Estimates, from a fitted model

The room-temperature ML-estimated bandgap for TmV$_{0.8}$Mn$_{0.2}$O$_4$ [I4$_1$/amd] is approximately 3.07 eV.

Input parameters for TeH11C6Cl5O: ML-estimated mean atomic volume = 13.70 Å³

In what follows, the ML-estimated volume per atom of K$_8$TiMo$_6$O$_{24}$ is taken as 16.79 Å³ per atom.

The ML-estimated energy gap of Ca$_{0.5}$Be$_{2.5}$N$_2$ is roughly 3.2 eV.

The ML-estimated forbidden gap of CuP$_{3.7}$As$_{0.3}$O$_{11}$ at room temperature is 3.09 electron volts.

fwiw the ML-estimated Debye temperature of TiY is 289 K

TmH$_3$C$_3$O$_6$? ML-estimated band-gap energy is 5.19 electron volts.

The accepted ML-estimated melting point of K$_2$LaSb is 1382 K.

ML-estimated unit-cell parameter c of Re$_{0.89}$Ru$_{0.11}$ (P6$_3$/mmc) is 4.16 Å at RT.

Ta$_4$CO$_3$ [Fm-3m] has an ML-estimated lattice constant of 0.611 nm.

In Pb2SiBr2O3 the ML-estimated refractive index is 2.09 at room temperature.

Room-temperature ML-estimated refractive index n of Mn$_{0.7}$Co$_{2.3}$TeO$_6$: 2.12

The ML-estimated thermal conductivity k of SbRuS is generally given as 0.098 W/(cm K).

The ML-estimated hardness of CuHg is 1.4 gigapascals.

The ML-estimated hardness H of Lu$_5$Y$_{11}$Te$_{24}$ is of order 1.6 gigapascals.

Quick answer: Cr$_{0.99}$Sc$_{0.01}$SbSe$_3$ has a room-temperature ML-estimated band gap of 0.85 eV.